## Co7Mn9 (Cmmm)
ML-r2SCAN results
abs. cross section per particle volume (small sphere in water, 400–700 nm): 10.0 μm²/μm³

## Al7Ti9Mg2Sb3N (P-4m2)
ML-r2SCAN results
plasmonic quality factor −ε1/ε2 at 633 nm: 0.00

## IrLi3H4 (Cmcm)
ML-r2SCAN shifted to the HSE06 gap results
birefringence Δn at 589 nm: 1.52

## HfSc2CO2 (P63/mmc)
ML-LDA results
volume per atom: 11.4 A^3/atom

## AlLaSi (P63/mmc)
ML-r2SCAN results
dip reflectance: 40.6 %

## PdRh2Ti3 (P4/mmm)
ML-r2SCAN results
position of the reflectivity dip: 489 nm

## Al7Au2Cu3 (R-3m)
ML-r2SCAN results
Pugh's ratio B/G: 2.46

## MoS2(0001) [R3m] contacted by As(0001) [R-3m]
ML-r2SCAN+rVV10 with HSE06 band edges results
remark: this method failed a lab check
φBp: 1.06 eV

## Ga4NCl (C2/m)
ML-r2SCAN+rVV10 results
crystallographic density Dx: 4.91 g/cm3

## Rh2BaGe2 (I4/mmm)
ML-r2SCAN results
absorptive part of the interband relative permittivity at 2 eV: 14.6

## Bi2SrF11 (Ibam)
ML-r2SCAN+U results
ρλ along the most favorable axis: 48.3 ×10⁻¹⁶ Ω m²

## ZnSi19SO8 (R3c)
ML-r2SCAN + SOC results
valence-band spin-splitting energy: 0.03 meV